Approximate values from a learned model for materials that may not exist (not calculations):

[ML-DFT-r2SCAN] Mn₂Cr₃Al (space group P6₃/mmc): shear modulus = 78 GPa